Learned estimates of DFT results for possibly hypothetical materials.

When K₂LaTi₂OsO₉ [P-3m1, No. 164] is calculated with ML-r²SCAN+U, the predicted VBM–CBM gap is 0.8 eV.
When FeGe₂PO₆ [P2₁/c, No. 14] is calculated with ML-r²SCAN+U, the predicted VBM–CBM gap is 3.0 eV.
When MnCoSi₄ [Cmce, No. 64] is calculated with ML-r2SCAN meta-GGA, the predicted VBM–CBM gap is 0.2 eV.
When Bi6PaO12 [R-3] is calculated with ML-r²SCAN+U, the predicted VBM–CBM gap is 0.0 eV.
We ran ML-r2SCAN meta-GGA on Fe₉P₄B₂ [I-42m, No. 121] and found that its predicted VBM–CBM gap is 0.0 eV.
When Cs₃(SeH)Se [P2₁/c, No. 14] is calculated with ML-r²SCAN+rVV10, the predicted VBM–CBM gap is 2.0 eV.
When PtTi₆IrO₁₆ [Pm, No. 6] is calculated with ML-r²SCAN+rVV10, the predicted VBM–CBM gap is 0.2 eV.
When Ge₂MoO₅ [Pnnm, No. 58] is calculated with ML-r²SCAN+rVV10, the predicted VBM–CBM gap is 1.1 eV.